Task: estimate the ML-HSE06 with spin–orbit coupling result for the In0.4375Ga0.5625As0.9375Sb0.0625/InxAl1−xP (x = 0.75) heterojunction (substrate: GaAs(001)) (remark: this method failed a lab check).
Answer: hole barrier from the first layer into the second 0.79 eV

Q: What does ML-r2SCAN+rVV10 give for Fr4TeS (I-4m2)?
A: The estimated band gap is 1.54 eV.

Q: What does ML-DFT-r2SCAN give for a MnSi contact on InGaP2 (110)?
A: The interface energy is 2.02 J/m².

Q: What does ML-DFT-HSE06 give for the (100) BaDyGaS3 surface (Pnma) (from the bulk band edges) (remark: 4f levels left out)?
A: The ionization potential is 4.65 eV.

Task: estimate the ML model of an optimally tuned hybrid with spin-orbit coupling result for Ba2Cu2Si2Ag2S7O (I-4).
Answer: estimated band gap 2.91 eV

Q: What does ML-r2SCAN+rVV10 with HSE06 band edges give for N_Se in Se (P3_121) (growth conditions giving the lowest defect formation energy) (remark: further charges may be stable)?
A: The formation energy with Fermi level in mid gap is 3.37 eV.

Task: estimate the ML-RPBE result for the (311) Ru13WAu10 surface (Cm).
Answer: adsorption energy of H by RPBE -0.33 eV

Q: What does an ML model of the study of adsorption in HSE06+D4 (starting from r2SCAN's structures) give for the (221) surface of Y3NiRu2 (P4/mmm)?
A: The adsorption energy of H by HSE06+D4 is -1.33 eV.

Q: What does ML-r2SCAN+rVV10 give for 1L WSe2 on a Ni (111) electrode?
A: The unrelaxed work of separation is 1.07 J/m².

Q: What does ML-DFT-r2SCAN give for Na3BiO3 (P2_13) (calculated at 300 K)?
A: The isotopically pure lattice thermal conductivity is 1.46 W/(m K).

Task: estimate the ML-DFT-r2SCAN result for Gd2SiO5 (Pnma) (remark: without LO-TO splitting).
Answer: highest zone-center phonon frequency 972 cm⁻¹

Q: What does ML-r2SCAN and HSE06 give for CaIrF6 (R-3)?
A: The electronic permittivity is 2.24.

Q: What does ML-DFT-HSE06 give for As2SiSe4 (R3m)?
A: The estimated band gap is 0.28 eV.

Task: estimate the ML-r2SCAN+rVV10 with HSE06 band edges result for monolayer MoTe2 on Rh(110) (remark: this method failed a lab check).
Answer: electron barrier 0.76 eV

Task: estimate the ML-DFT-r2SCAN result for the (10-1) Lu2Sc4SiSe5 surface (C2/m).
Answer: work function 3.03 eV

Q: What does ML-HSE06 with spin–orbit coupling give for the InxAl1−xAs (x = 0.1875)/AlAs1−xSbx (x = 0.375) heterojunction (substrate: Zn0.25Cd0.75Se(001)) (remark: this method failed a lab check)?
A: The electron barrier from the first layer into the second is 0.07 eV.

Q: What does ML-r2SCAN+rVV10 with HSE06 band edges give for R-3c Ti2O3(0001) on Fm-3m LiCl(100), fit 2 (remark: this method failed a lab check)?
A: The electron barrier is 2.62 eV.

Q: What does ML-DFT-r2SCAN give for Pd4AsS7 (P1)?
A: The plasma frequency is 1.80 eV.

Q: What does ML-DFT-r2SCAN give for Yb6WO12 (R-3)?
A: The static dielectric constant is 20.2.

Q: What does ML-DD-RSH-CAM with spin-orbit coupling give for BaMgTe2 (P3m1)?
A: The estimated band gap is 2.65 eV.

Q: What does ML-r2SCAN+rVV10 with HSE06 band edges give for 1L ZrS3 on an Ag (110) electrode (remark: this method failed a lab check)?
A: The electron barrier is 0.05 eV.

Task: estimate the ML-DFT-r2SCAN result for the (001) Ti3TaPd surface (C2/m).
Answer: surface energy 1.92 J/m²

Q: What does ML-DFT-r2SCAN give for the (11-26) MgRhIr2O8 surface (R3m)?
A: The work function is 6.08 eV.

Q: What does ML-DFT-r2SCAN give for a Co3Ti/a-SiO2 gate stack (remark: a learned potential made the glass; this method failed a lab check)?
A: The effective work function is 4.09 eV.

Q: What does ML-DFT-r2SCAN give for La8Al4Pd7Rh (P-3m1)?
A: The formation energy is -0.79 eV per atom.

Task: estimate the ML-DFT-r2SCAN result for amorphous sulfur-oxygen-hydrogen (69 at.% S, 25 at.% O and 6 at.% H, ρ = 2.591 g/cm³) (remark: a learned potential made the glass).
Answer: static dielectric constant 7.5

Q: What does ML-DFT-r2SCAN give for NdSeF (P4/nmm) (remark: without LO-TO splitting)?
A: The highest zone-center phonon frequency is 306 cm⁻¹.

Task: estimate the ML-r2SCAN+rVV10 result for MgTi4Te8 (R-3m).
Answer: formation energy -0.84 eV per atom

Q: What does ML-DFT-r2SCAN give for Ni4GaRh (P4/mcc)?
A: The plasma frequency is 4.39 eV.

Task: estimate the ML-r2SCAN+rVV10 result for the (107) SiGa2 surface (I4/mmm).
Answer: work function 4.39 eV

Task: estimate the ML-DFT-r2SCAN result for the (210) SnWO5 surface (Pnma).
Answer: surface energy 0.66 J/m²

Task: estimate the ML-DFT-r2SCAN result for a LaH2 contact on Ga2AsSb (110).
Answer: interface energy -0.51 J/m²